Machine-learning estimates, not calculations

Formula; Symmetry; System; Functional; Complex binding energy for neutral pair from neutral constituents (energy cost of separating the pair) [eV]
o-HfO2; Pca21, No. 29; Sc–Li defect pair (Sc_Hf–Li_i); estimated HSE06 hybrid DFT; 5.35